ML-r2SCAN gives the (11-3) surface of Al2B [P2/m] a vacuum work function of 4.1 eV.
ML-r2SCAN+rVV10 predicts that ML antimony telluride contacted by tantalum carbide (100) has an unrelaxed separation energy per unit area of 0.7 J m-2.
ML-r2SCAN+rVV10 gives titanium diboride (10-12) with a magnesium oxide (100) overlayer (remark: this method failed a lab check) a W_sep of 1.9 J m-2.
ML-r2SCAN+rVV10 gives lead(111) on disilicon dinitride oxide (010) (remark: this method failed a lab check) a W_sep of 0.9 J m-2.
ML-r2SCAN predicts that Sc2PbSe2S2O12 [P-1] (temperature: 300) has a κL (avg., isotopically pure, 300 K, r2SCAN-BTE) of 1.1 W/(m K).
ML-r2SCAN predicts that AlHO [#216] has a compression modulus of 123 GPa.
ML-r2SCAN predicts that Ag2ZnAlF7 [#74] (remark: without LO-TO splitting) has a highest-frequency Γ mode without LO–TO splitting of 631 cm⁻¹.
ML-HSEsol gives BaCdAsF [#129] a low-frequency dielectric constant of 17.
ML-r2SCAN+rVV10 with HSE06 band edges predicts that I4/mmm Y2BiO2(101) on I4/mmm Ba2PbO4(110) (remark: this method failed a lab check) has an n-type SBH of 0.0 eV.
an ML model of a dielectric-dependent hybrid + SOC gives β-Al1.25Ga0.75O3/β-Al0.75Ga1.25O3 on β-Al0.75Ga1.25O3(010) (remark: this method failed a lab check) a barrier height for holes going from β-Al1.25Ga0.75O3 to β-Al0.75Ga1.25O3 of -0.1 eV.
ML-DD-RSH-CAM with r2SCAN's spin-orbit coupling gives Ba3Sb8S15 [#15] an estimated energy band gap of 2.3 eV.
ML-r2SCAN+U gives Te2W15SeO54 [#147] (remark: without LO-TO splitting) a highest-frequency Γ mode without LO–TO splitting of 1088 cm⁻¹.
ML-r2SCAN+rVV10 predicts that aluminum(111) on ditungsten carbide (111) (remark: this method failed a lab check) has a W_sep of 3.1 J m-2.
ML-r2SCAN+rVV10 with HSE06 band edges gives ML platinum disulfide contacted by ruthenium(10-10) (remark: this method failed a lab check) an n-type SBH of 1.6 eV.
ML-HSE06 gives Cu2V2O7 (copper(II) pyrovanadate) [#2] a clamped-ion dielectric permittivity ε(∞) of 4.4.
ML-r2SCAN+rVV10 gives HgGe2Bi2 [#12] a shear modulus μ of 18 GPa.
ML-r2SCAN gives Mn4V5GaRh3W [P4/mmm] a plasma energy of 3.1 eV.
ML-r2SCAN predicts that Al27N37H36 glass (2.553 g/cc) (remark: a learned potential made the glass) has a static relative permittivity εr of 7.2.
ML-r2SCAN gives Na2GaSiGeBO8 [#14] (temperature: 300) a κL (avg., isotopically pure, 300 K, r2SCAN-BTE) of 2.7 W/(m K).
an ML model of a dielectric-dependent hybrid + SOC gives KTa0.5Nb0.5O3/Sr0.5Pb0.5Hf0.5Ti0.5O3 on BaHf0.5Sn0.5O3(001) (remark: this method failed a lab check) a barrier height for electrons going from KTa0.5Nb0.5O3 to Sr0.5Pb0.5Hf0.5Ti0.5O3 of 1.0 eV.
ML-r2SCAN predicts that La3Pd2In9(0 0 1) [#1] has a DFT-r2SCAN adsorption energy of atomic hydrogen of -0.2 eV.
an ML model of a dielectric-dependent hybrid + SOC gives the potassium tantalate/Ba0.5Pb0.5Zr0.5Ge0.5O3 heterojunction, pseudomorphic on KTaO3(001) (remark: this method failed a lab check) a barrier height for electrons going from KTaO3 to Ba0.5Pb0.5Zr0.5Ge0.5O3 of 1.3 eV.
ML-r2SCAN predicts that KZnH3 [#12] has a CBM effective mass of 0.6 m_e.
ML-r2SCAN predicts that Sr3Nd7Dy7PbO22 [C2/m] has a CBM effective mass of 1.1 m_e.
ML-r2SCAN predicts that Sr25Cu8Bi4O26 [P-1] has an effective hole mass of 2.1 m_e.
ML-r2SCAN+rVV10 predicts that Zr0.92Mg0.08ON0.613 glass (remark: a learned potential made the glass) has a formation energy per atom of -2.8 eV/atom.
ML-r2SCAN gives Ba7SrS8 [#17] (temperature: 300) a κL (avg., isotopically pure, 300 K, r2SCAN-BTE) of 4 W/(m K).
an ML model of a dielectric-dependent hybrid + SOC gives the β-Al1.25In0.5Ga0.25O3/β-Al0.5Ga1.5O3 heterojunction, pseudomorphic on β-Al0.75In0.5Ga0.75O3(−201) (remark: this method failed a lab check) a barrier height for holes going from β-Al1.25In0.5Ga0.25O3 to β-Al0.5Ga1.5O3 of 0.0 eV.
ML-r2SCAN+U gives triclinic nickel(II) metavanadate(0 0 1) an E_vac − E_VBM of 7.7 eV.
ML-r2SCAN+rVV10 gives aluminum(001) on nickel monosilicide (210) (remark: this method failed a lab check) a W_sep of 2.5 J m-2.
ML-r2SCAN+rVV10 gives Pb(001) on CuAlO2(01−12) (delafossite structure) (remark: this method failed a lab check) a W_sep of 0.5 J m-2.
ML-HSE06 gives Mn4LaAsV6O22 [#1] an estimated energy band gap of 1.9 eV.